Within ML-r²SCAN, amorphous 62.2Al$_2$O$_3$-16.8SiO$_2$-15.1ZrO$_2$-5.9Li$_2$O (mol%) (remark: a learned potential made the glass) is found to have a static dielectric constant of 9.1. amorphous Sn$_7$Si$_{29}$Se$_{64}$ was studied in ML-r²SCAN (remark: a learned potential made the glass), where its static dielectric constant equals 8.0. amorphous Si$_{0.81}$Nb$_{0.17}$B$_{0.02}$O$_{0.81}$N$_{0.843}$ was studied in ML-r²SCAN (remark: a learned potential made the glass), where its static dielectric constant equals 8.6. amorphous 64.9HfO$_2$-26.4Al$_2$O$_3$-8.8La$_2$O$_3$ (mol%) was studied in ML-r²SCAN (remark: a learned potential made the glass), where its static dielectric constant equals 16.1. amorphous Si52B23P18Al7 oxide was studied in ML-r²SCAN (remark: a learned potential made the glass), where its static dielectric constant equals 3.94. Within ML-r²SCAN, amorphous Sn84In16 oxide (remark: a learned potential made the glass) is found to have a static dielectric constant of 14.9. amorphous 67SiO$_2$-31.5MgO-1.5Al$_2$O$_3$ (mol%) was studied in ML-r²SCAN (remark: a learned potential made the glass), where its static dielectric constant equals 5.71. amorphous Hf75P25 oxide was studied in ML-r²SCAN (remark: a learned potential made the glass), where its static dielectric constant equals 13.2.